Crystal; Space group; System; Theory; Remark; Result
Ir2SiO6; Pnma; -; ML-r²SCAN; -; estimated bandgap 0.00 eV
In0.0625Ga0.9375As0.6875Sb0.3125/InAs0.1875P0.8125 on In0.25Al0.75As(001); -; -; ML-HSE06 + SOC; this method failed a lab check; VBO (In0.0625Ga0.9375As0.6875Sb0.3125 relative to InAs0.1875P0.8125) 0.59 eV
Au1 Ge1 Nb1 O5; P-1; substitutional N on the O site; ML-HSE; further charges may be stable; E(0/−1) - E_VBM 0.62 eV
In0.125Ga0.875As0.3125Sb0.6875/Al0.375Ga0.625As0.75Sb0.25 heterojunction on In0.25Ga0.75As(110); -; -; ML-HSE06 + SOC; this method failed a lab check; CBO (Al0.375Ga0.625As0.75Sb0.25 relative to In0.125Ga0.875As0.3125Sb0.6875) 0.24 eV
RuSi(110) [P2_13]/CuInSe2(110) [I-42d]; -; -; ML-r2SCAN+rVV10; this method failed a lab check; ideal work of separation (W_sep) 1.57 J m⁻²
Re3Sb on amorphous Al2O3; -; -; ML-r²SCAN; a learned potential made the glass; unrelaxed interfacial separation energy per unit area 0.24 J m⁻²
Bi1 La1 O8 V2; I-4; (001) surface; ML-r²SCAN; -; E_surf 0.65 J m⁻²
monolayer HfS2 on ZrTe2; -; -; ML-r2SCAN+rVV10 with HSE06 band edges; this method failed a lab check; barrier height ΦBn 0.29 eV
Cu4 Ga3 Ge1 Zr2; P-4m2; -; ML-r²SCAN; -; E_f -0.37 eV/atom
Be1 In1 S4 Sc1; Imma; -; ML-HSE; -; ε∞ 6.25
amorphous Si40Y38Fe22 oxide; -; -; ML-r²SCAN; a learned potential made the glass; estimated bandgap energy with band tails included 3.49 eV
B3 Nb2 Zr1; P-62m; -; ML-GGA-PBEsol; -; E_f -0.76 eV/atom
amorphous Ge46Se28Te26; -; -; ML-r2SCAN with HSE06's shift; "a learned potential made the glass; this method failed a lab check"; estimated E_Tauc 0.59 eV
amorphous Si53Al24Mg14La9 oxynitride with 25% N; -; -; ML-r2SCAN+rVV10; a learned potential made the glass; ρ 3.25 g cm⁻³
BaNi5P; C2/m; -; ML-r²SCAN; -; compression modulus 102 GPa
Sr0.5Pb0.5SnO3/LaSc0.5Y0.5O3 heterojunction on Sr0.5Ca0.5ZrO3(001); -; -; an ML model of a dielectric-dependent hybrid + SOC; this method failed a lab check; CBO (LaSc0.5Y0.5O3 relative to Sr0.5Pb0.5SnO3) 2.91 eV
InAsP (68.75% P)/InP heterojunction on GaSb(001); -; -; ML-HSE06 + SOC; this method failed a lab check; VBO (InAs0.3125P0.6875 relative to InP) 0.08 eV
Ba2 Mn1 O6 Ti1; R3m; -; ML-r²SCAN; -; effective mass of a hole (m*h) 2.69 m₀
Na5 O6 Pu1; C2/m; -; ML-r²SCAN; -; ε∞ 3.48
AlSb/AlAsP (6.25% P) heterojunction on Zn0.375Cd0.625Se(001); -; -; ML-HSE06 + SOC; this method failed a lab check; VBO (AlSb relative to AlAs0.9375P0.0625) 0.85 eV
Ag1 Br2 C4 O2; P2; -; ML-r2SCAN+rVV10; -; me* 2.8 m₀
Cu3 In14 Se12 Te1; P1; -; ML-r²SCAN; -; ρ(300 K) 99 μΩ·cm
Bi1 Te1 Zr3; Aem2; -; ML-HSE; -; estimated bandgap 0.00 eV
GeO2; P3221; neutral O vacancy, O-rich; ML-r2SCAN+U; -; formation enthalpy 3.39 eV